Estimates for ideal, clean interfaces

ML-estimated r²SCAN+rVV10 predicts that InSe(0001) [P6_3/mmc] grown on tetragonal RuIn3(001) has a work of interfacial separation of 0.39 J/m^2. ML-estimated r²SCAN+rVV10 predicts that Fm-3m YSe(100) on Fm-3m BaS(100) (remark: this method failed a lab check: work of separation) has a work of interfacial separation of 0.42 J/m^2.